Estimates, from a fitted model

# ML-estimated hardness [GPa]; ML-estimated highest optical phonon frequency [cm^-1]; ML-estimated bulk modulus B [GPa]; ML-estimated enthalpy of formation from the elements [eV/atom]
NbSi6 10 450 138 -0.23
LaGeBi2S6 1.9 364 46.3 -0.89
hexagonal Re0.9Fe0.1 [P63/mmc] 9 192 363 -0.05
V23O6 7.4 522 202 -0.88
Al4IrC4 14 903 185 -0.30
GdPt1.12Zn0.88 4.2 202 113 -0.94
Cu2Zr 4.8 231 123 -0.17
SrErLiS3 2.7 334 56 -2.22